The numbers that follow are not calculations or measurements: all are machine-learned estimates of what the specified method would give. Some random noise has been added.

Here the interface segregation energy for an interface between RhGa and SiGe (110) containing bismuth on the Si sublattice (remark: an idealized interface) is given by surrogate r²SCAN as -1.16 eV.
In the surrogate HSE06 description of F on O's site next to Sb on Al's site in α-Al2O3 (R-3c), the binding energy (positive if they attract) (between neutral defects) is about 1.4 eV.
For reference, the surrogate HSE06 binding energy (positive if they attract) (between neutral defects) for the N_{Si}–Ag_{i} center in zinc-blende Si0.5Ge0.5 (an ordered alloy) is 1.3 eV.
For the Rh (111)-on-Ta-terminated TaN (0001) (tungsten carbide type) interface carrying fluorine at a coverage of 2/3 ML (remark: this method has passed no lab check, and failed one on pairs that react), the surrogate r2SCAN+rVV10 relaxed work of adhesion is 0.6 J m-2.
At the surrogate r²SCAN level, the interface segregation energy (lowest-energy interface site minus semiconductor bulk site) for the molybdenum interstitial at the buried interface of WC-covered Si (111) (remark: an idealized interface) is -3.0 eV.
